Output of a DFT surrogate (not calculations):

When the (312) surface of TaLa7 (P4/mmm) is calculated with ML-r²SCAN+rVV10, the surface energy per unit area is 0.93 J/m².
When CoIn3 (P4/nmm) is calculated with ML-r2SCAN meta-GGA, the estimated bandgap energy is 0.00 eV.
When Si0.71Na0.26B0.03O0.732N0.575 glass is calculated with ML-r²SCAN+rVV10 (remark: a learned potential made the glass), the density is 2.60 g/cm³.
When trigonal RbGaMo2O8 (rubidium gallium molybdenum oxide) (P-3m1, #164) is calculated with ML-r2SCAN meta-GGA, the ΔEf is -2.18 eV atom⁻¹.